Machine-learning estimates, not calculations

{"formula": "α-Al2O3", "sg": "R-3c", "case": "Br_O-Y_Al complex", "xc": "surrogate HSE06", "binding energy evaluated at the valence band's top [eV]": 0.44}
{"formula": "bulk 2H-WS2", "case": "As substituting for W adjacent to one Hf atom in place of a host W atom", "xc": "ML-HSE06", "remark": "shallow levels aren't counted", "ε(-1/-2) − E_V [eV]": 0.7}
{"formula": "α-quartz SiO2", "case": "Br occupying one O site as a nearest neighbour of F at a site normally held by O", "xc": "estimated HSE06", "remark": "shallow levels aren't counted", "+2/0 level relative to the VBM [eV]": 3.68}
{"formula": "silicon", "case": "one Pd atom in place of a host Si atom immediately neighbouring Ge substituting for Si", "xc": "ML-estimated HSE06", "binding energy (Fermi level at the valence band's top) [eV]": 0.04}
{"formula": "HfZrO4", "sg": "Pc", "case": "S_O-F_i complex, an ordered alloy", "xc": "ML-predicted HSE06", "remark": "shallow levels aren't counted", "E(+1/-1) − E_VBM [eV]": 2.56}
{"formula": "4H-SiC", "case": "scandium substituting for silicon next to a copper atom at an interstitial site", "xc": "ML-estimated HSE06", "remark": "shallow levels aren't counted", "+1/0 level relative to the VBM [eV]": 0.19}
{"formula": "hexagonal La2O3", "sg": "P-3m1", "case": "vacancy of O next to interstitial Cr", "xc": "ML-HSE06", "remark": "shallow levels aren't counted", "position of the 0/-1 level above the VBM [eV]": 4.67}
{"formula": "rhombohedral LaAlO3", "case": "C_La-Sr_La pair", "xc": "ML-predicted HSE06", "binding energy for C_La(-4) + Sr_La(-1) → C_La–Sr_La(-5) [eV]": -0.3}
{"formula": "bulk hexagonal BN", "case": "one Mg atom in place of a host B atom and one Sc atom in place of a host B atom on neighbouring sites", "xc": "ML-HSE06", "remark": "shallow levels aren't counted", "0/-1 level, VBM-referenced [eV]": 2.37}
{"formula": "monoclinic ZrO2", "case": "Y_Zr-N_i complex", "xc": "estimated HSE06", "remark": "shallow levels aren't counted", "thermodynamic -2/-3 level above the valence band [eV]": 3.79}
{"formula": "monoclinic Ga2O3", "case": "complex of a vacancy on the Ga sublattice and substitutional Cd on the Ga site at nearest-neighbour separation", "xc": "estimated HSE06", "binding energy of the neutral pair [eV]": 1.19}
{"formula": "cubic BAs", "sg": "F-43m", "case": "F on As's site next to interstitial Cu", "xc": "ML-HSE06", "energy released by the reaction F_As(-1) + Cu_i(+1) → F_As–Cu_i(0) [eV]": 1.82}
{"formula": "zinc-blende GaAs", "case": "Sc_Ga-V_As complex", "xc": "ML-estimated HSE06", "binding energy (positive if they attract) (Sc_Ga(0) + v_As(-1) → Sc_Ga–v_As(-1)) [eV]": 0.63}
{"formula": "HfO2", "case": "O-site Te with an adjacent O vacancy with charge 0, monoclinic", "xc": "ML-r2SCAN", "migration barrier [eV]": 3.44}
{"formula": "zinc-blende InP", "sg": "F-43m", "case": "strontium at an indium site beside oxygen at a phosphorus site", "xc": "ML-HSE06", "binding energy, neutral complex from neutral partners [eV]": 2.49}
{"formula": "crystalline InGaZnO4, with Ga and Zn ordered in rows", "case": "complex of magnesium in place of one zinc atom and antimony substituting for indium", "xc": "ML-predicted HSE06", "complex binding energy with E_F at mid-gap [eV]": 0}